ML estimates for possibly hypothetical materials (not first-principles results)

Crystal, Theory, Remark, Estimated band gap Eg including band-tail states [eV]
a-Si0.66Sc0.34O1.569N0.174, ML-r2SCAN meta-GGA, a learned potential made the glass, 3.62
"non-crystalline gallium yttrium strontium oxynitride (Y/(Ga+Y+Sr) = 0.28, Sr/(Ga+Y+Sr) = 0.05, N/(N+O) = 0.28)", ML-HSE06 hybrid DFT, a learned potential made the glass, 3.47